{"compound": "Sr8Ru4WTeO24", "space_group": "C2/m", "method": "ML-DFT-r2SCAN", "heat of formation [eV per atom]": -2.23}
{"compound": "Cs2InLiP2", "space_group": "Ibam, orthorhombic", "method": "ML-r2SCAN+rVV10", "heat of formation [eV per atom]": -0.66}
{"compound": "MnPt12Ta3", "space_group": "P4/mmm, tetragonal", "method": "ML-DFT-r2SCAN", "heat of formation [eV per atom]": -0.69}
{"compound": "Mo2S2Sb", "space_group": "C2/m, monoclinic", "method": "ML-DFT-HSE06", "heat of formation [eV per atom]": -0.59}